# Estimates from a network trained on simulations for possibly hypothetical materials (not first-principles results)

PtTa7Nb7WO40 [Cm, no. 8]
functional: ML-r2SCAN
conduction-band effective mass: 0.97 m_0

Ge2ON2 [Imm2, no. 44]
functional: ML-r2SCAN+rVV10
conduction-band effective mass: 0.34 m_0